Provenance: each value below was estimated by a machine-learned model emulating the named method, and none was calculated or measured. Some random noise has been added.

We report the ML-estimated r2SCAN+rVV10 impurity-modified work of separation for the Ir(111)-on-ilmenite-type ZnTiO3(0001) interface carrying O at a dose of 9.0e14 cm^-2 (remark: this method failed a lab check: a work of adhesion's change between two substrates) as 0.7 J/m².
In ML-estimated r2SCAN+rVV10, the interfacial work of separation associated with an overlayer of Au(111) on AlF3(11-20) (rhombohedral trifluoride structure) with 9.4e14 Si atoms per square centimetre at the buried interface (remark: this method failed a lab check: a work of adhesion's change between two substrates) is 0.3 J/m2.
The table lists the ML-estimated r2SCAN minimum segregation energy (interface minus semiconductor interior, at the most favourable site) for the B_i defect placed at the Ni2P-on-Ge(001) interface (remark: an idealized interface) as about -2.94 eV.
Within the ML-estimated HSE06 approximation, the attachment energy (one extra neutral interstitial joining a neutral cluster, positive if bound) for the complex formed when vanadium at an interstitial site joins a vacancy decorated with four Si on adjacent substitutional sites in Ge takes the value 3.7 eV.
Property: relaxed adhesion energy (work per area to split the interface, minimized over which surface keeps the impurity); system: Ga(010) deposited over Cl at a dose of 7.0e14 cm^-2 on TiO2(110) (rutile structure) (remark: not checked against measurements); ML-estimated r2SCAN value: 0.6 J/m².
The pair binding energy obtained with ML-estimated HSE06 for the Cl_C substitutional defect directly beside Zn substituting for Si in 3C-SiC (remark: all defects neutral) is about 4.6 eV.
According to ML-estimated HSE06, the binding energy (drop in energy from two distant neutral defects to one neutral pair) for the first-neighbour pair formed by the Sr-on-Ge substitution and an interstitial Cr atom in SiGe, ordered as zinc blende (the real alloy is random) equals about 2.6 eV.
We consider germanium containing H at an interstitial site attached to a complex of one vacancy and four In on adjoining lattice sites, for which the ML-estimated HSE06 trapping energy (energy released when the neutral cluster binds one more neutral interstitial) is 1.4 eV.
For the stepwise interstitial binding energy for the complex formed when a single Fe interstitial joins a single Sb3V defect in silicon (remark: all defects neutral), the ML-estimated HSE06 value is 1.6 eV.
Modelling an interstitial C atom at the Mo3Si (A15)/Si(111) interface (remark: an idealized interface) with ML-estimated r2SCAN, one finds that the segregation energy (best interface site versus semiconductor bulk, negative values favour pile-up) is -1.62 eV.
In the ML-estimated HSE06 description of the first-neighbour pair formed by the Zr interstitial and one Ru atom in an interstitial position in hafnon, HfSiO4, the pair dissociation energy (energy needed to split the neutral pair into isolated neutral defects) is 1.5 eV.
Density functional theory with ML-estimated HSE06 puts the defect-pair binding energy for the N-on-As substitution next to the O interstitial in zinc-blende GaAs (remark: all defects neutral) at 0.8 eV.
The ML-estimated r2SCAN prediction for the bulk-to-interface segregation energy of the F_i defect at the interface of SiGe(110) with an overlayer of Mn5Ge3 (remark: an idealized interface) is -1.5 eV.
In the ML-estimated HSE06 description of a defect pair in SiGe, ordered as zinc blende (the real alloy is random) with the Cu interstitial next to the Se-on-Si substitution, the neutral binding energy (referenced to the two isolated neutral defects, positive if pairing is favoured) is 0.4 eV.
According to ML-estimated r2SCAN, the interface segregation energy for Sn at a site normally held by Si at the interface of Si(111) with an overlayer of Gd5Si3 (remark: an idealized interface) equals -0.8 eV.
For a film of RuAl(110) on B-ended aluminium diboride-type ZrB2(0001) with a sheet density of 7.3e14 Ti atoms per cm² at the interface (remark: this method has passed no lab check, and failed one on pairs that react), the relaxed work of separation (impurity left on the energetically preferred surface) at the ML-estimated r2SCAN+rVV10 level of theory is 4.55 J/m².
